compound; functional; remark; Young's modulus [GPa]
non-crystalline Si–Ba–Zr–O–N (26.9 at.% Si, 6.8 at.% Ba, 4.2 at.% Zr, 48.5 at.% O and 13.7 at.% N); ML-r²SCAN+rVV10; a learned potential made the glass; 82